Neural-network predictions for known or invented materials:

Within ML-r2SCAN+rVV10, a film of Mg(10-11) (P63/mmc) on CrN(100) (Fm-3m) (remark: this method failed a lab check) is found to have a work of separation W_sep of 1.62 J m-2.
Within ML-r2SCAN, the (100) surface of Au5B2 in C2/c is found to have a γ_surf of 0.77 J m-2.
the CdSb2S4 (100) surface in C2/m (from the bulk band edges) was studied in ML-r2SCAN+rVV10, where its ionization potential equals 5.38 eV.
VFeCoNi in Pmmm was studied in ML-r2SCAN, where its plasma energy ħω_p equals 4.11 eV.
Within ML-r2SCAN+rVV10 with HSE06 band edges, MoC(10-10) (P-6m2) deposited on NaRhO2(10-14) (R-3m) (remark: this method failed a lab check) is found to have a Schottky barrier height for electrons of 1.89 eV.
a SrTi0.25Sn0.75O3/SrSnO3 heterostructure, strained to Ba0.5Pb0.5Hf0.5Ti0.5O3 (001) was studied in an ML model of a dielectric-dependent hybrid + SOC (remark: this method failed a lab check), where its ΔEc (second layer relative to the first layer) equals -1.12 eV.
Within ML-r2SCAN, Ti2As in Pnnm is found to have a plasma energy ħω_p of 2.59 eV.
Within ML-r2SCAN, EuSi2 on Si(001), with segregated Se is found to have a specific interfacial energy of 0.73 J m-2.
Within ML-r2SCAN, the (10-2) surface of Pt5Au4Al in P-1 is found to have a vacuum work function of 5.36 eV.
YMgPO in P4/nmm was studied in ML-r2SCAN, where its electron band mass equals 0.56 m₀.
SnGeTeS in R3m was studied in ML-r2SCAN+rVV10, where its G equals 19.3 GPa.
pyrochlore neodymium tin oxide was studied in ML-HSE06, where its high-frequency dielectric constant equals 3.97.
Within ML-r2SCAN+rVV10, C10H11Cl3O2Se in P21 is found to have an electron band mass of 5.4 m₀.
amorphous W55Fe28Zr10B7 was studied in ML-r2SCAN (remark: a learned potential made the glass; the modulus is about 15% above a fully relaxed glass's), where its elastic modulus (E) equals 172 GPa.
the Pr0.7Ga0.3O1.5–4H-SiC interface was studied in ML-r2SCAN with hybrid band edges (remark: a learned potential made the glass; this method failed a lab check; 4f levels left out), where its ΔEc (insulator relative to the semiconductor) equals -0.02 eV.
Within ML-r2SCAN+rVV10, Rb3K3CaBr8 in R-3m is found to have an estimated bandgap energy of 4.97 eV.
LaIr2AuZn4 in R-3m was studied in ML-r2SCAN, where its plasma energy ħω_p equals 4.31 eV.
Within ML-r2SCAN, AlZn2Ga2Po2Pb in P4/mmm is found to have an estimated bandgap energy of 0.00 eV.
Ba3PdP4 in Immm was studied in ML-r2SCAN+rVV10, where its bulk modulus B equals 53 GPa.
Within ML-r2SCAN+rVV10, a film of Ir2Si(010) (Pnma) on MgO(100) (Fm-3m) (remark: this method failed a lab check) is found to have a work of separation W_sep of 0.90 J m-2.
a film of MgCN2(01-12) (R-3m) on ZnSiAs2(110) (I-42d) was studied in ML-r2SCAN+rVV10 (remark: this method failed a lab check), where its work of separation W_sep equals 0.58 J m-2.
Within ML-r2SCAN+U on a learned potential's paths, interstitial F diffusion in NaZr2TiF11 in C2/m (ion charge: -1, path: the easiest) is found to have a migration energy ΔEm of 0.49 eV.
MnP2O7 in Pa-3 was studied in ML-r2SCAN+U, where its bulk modulus B equals 113 GPa.
Within ML-r2SCAN+rVV10, Cs3BiTe3 in C2/c is found to have a κL (avg., isotopically pure, 300 K, r2SCAN-BTE) of 0.240 W/(m K).
Within ML-r2SCAN with hybrid band edges, the Dy0.7B0.3O0.91N0.39–Si interface (remark: a learned potential made the glass; this method failed a lab check; 4f levels left out) is found to have a ΔEc (insulator relative to the semiconductor) of 1.59 eV.
Within ML-r2SCAN+rVV10, a film of HfSe3(10-1) (P21/m) on K2O(110) (Fm-3m) (remark: this method failed a lab check) is found to have a work of separation W_sep of 1.00 J m-2.
RuZn3 in I4/mmm was studied in ML-r2SCAN (remark: without LO-TO splitting), where its highest optical phonon frequency at Γ equals 243 cm^-1.
Within ML-r2SCAN, neutral V_Pr in Pr2NBr2F in Ibam (under praseodymium-rich conditions) is found to have a defect formation enthalpy ΔHf of 9.41 eV.
CsFeAsO4 in P21/c was studied in ML-r2SCAN+U, where its electron band mass equals 0.54 m₀.
Ba4ZrSc2Ti3O16 in I-4m2 was studied in ML-r2SCAN+U and HSE06, where its high-frequency dielectric constant equals 4.91.
Within ML-r2SCAN+rVV10 with HSE06 band edges, AlInN2(010) (Pmc21) [wurtzite (10-10)] on top of CuBS2(101) (I-42d) is found to have a ΔEv (film relative to the substrate) of -0.84 eV.
NaSi3H8 in P21/m was studied in ML-r2SCAN, where its hole mass equals 1.56 m₀.